Estimates, from a fitted model

For each compound: ML-estimated formation energy [eV/at.]; ML-estimated highest phonon frequency [cm⁻¹]; ML-estimated bulk modulus K [gigapascals]
K3Y2I9 -1.64, 180, 11.9
K2Ag3TlPdSe4 -0.54, 220, 30.7
Ga2Pd -0.51, 200, 112
FeSeO4 (Cmcm, #63) -1.18, 940, 58
Cu(LaF4)F (C2/c) -3.34, 590, 70
Co2MgGe -0.23, 350, 158
CsC2IF2 -1.23, 1500, 10.5
Mg5Pb3 (P63/mcm, #193) -0.14, 210, 38.2